These calculated values have been blurred a little, so none is exact.

Approximate HSE06 hybrid DFT puts the binding energy for neutral pair from neutral constituents (> 0 is attractive) for interstitial H next to interstitial H in rutile TiO2 (P42/mnm) (remark: sensitive to the host's soft mode) at about 0.02 eV.
Evaluating the charge-state transition level (1−/3−) referenced to the VBM for a nearest-neighbor V_O–N_O pair in corundum (alumina) (remark: at or just beyond a band edge in HSE06) with approximate HSE06 hybrid DFT gives 7.9 eV.
Turning to C on O's site next to C on O's site in HfZrO4 (Pc, an ordered alloy) (remark: a level of C_O–C_O may be missing), the approximate r2SCAN meta-GGA charge-state transition level (4+/2+) referenced to the VBM amounts to about 0.87 eV.
The upper bound for the barrier height of long-range 3-D migration obtained with approximate r2SCAN meta-GGA for In migration by the interstitial mechanism in LaAlO3 (R-3c, rhombohedral, charge +1) (remark: r2SCAN's barrier changed by -0.31 eV from the smaller supercell to the larger, so it may not be converged in the cell's size) is 1.1 eV.
If approximate HSE06 hybrid DFT is used for a nearest-neighbor V_B–C_B pair in hexagonal boron nitride, the resulting charge-state transition level (0/1−) referenced to the VBM is 2.40 eV.
The approximate r2SCAN meta-GGA value of the E(solute in Si) − E(solute in Si0.75Ge0.25) for Tl_Ge or Tl_Si at the interface between Si and the Si0.75Ge0.25(001) substrate (2D concentration of 1.66×10¹⁴ atoms per cm²) (remark: the alloy is an ordered stand-in) is about 0.0 eV.
The approximate HSE06 hybrid DFT prediction for the relative energy (Ga site in the 2nd atomic layer of In0.5Ga0.5P vs. main interface site) of Sn in place of Al, Ga or In at the interface of In0.5Al0.5P on In0.5Ga0.5P(001) (1.55×10¹⁴ per cm²) is about 0.02 eV.
With approximate HSE06+SOC, the segregation energy with respect to a bulk site for B for Si in the film (site 7, with 6 Ti and 2 Si as neighbours) at a contact of amorphous Ti0.50Si0.50 on Si, sample 8 is about -0.6 eV.
Turning to a substitutional C impurity (As or P site) at the In0.5Ga0.5P/GaAs(001) interface (2D concentration of 1.56×10¹⁴ atoms per cm²), the approximate HSE06 hybrid DFT dopant energy at the interface relative to that in bulk In0.5Ga0.5P amounts to about -0.24 eV.
The entry for the cadmium(0001)/zirconium silicate (100) interface (remark: this method failed a lab check: a work of adhesion's change between two substrates) records the approximate r2SCAN+rVV10 ideal work of separation as about 0.21 J/m2.
In this work, the upper bound for the barrier height of long-range 3-D migration for H migration by the interstitial mechanism in SiO2 (P3221, α-quartz, charge -1) at the approximate r2SCAN meta-GGA level is about 0.42 eV.
Within the approximate r2SCAN meta-GGA approximation, the charge-state transition level (0/2−) referenced to the VBM for a nearest-neighbor H_i–Mg_B pair in cubic boron nitride takes the value about 3.9 eV.
This section concerns 1L-SnS/nickel(110) (remark: the sheet didn't stay whole), whose unrelaxed interfacial cleavage energy in approximate r2SCAN+rVV10 is about 3.29 J/m2.
For a nearest-neighbor V_P–C_P pair in indium phosphide, approximate HSE06 hybrid DFT gives the binding energy for neutral pair from neutral constituents (> 0 is attractive) as about 1.6 eV.
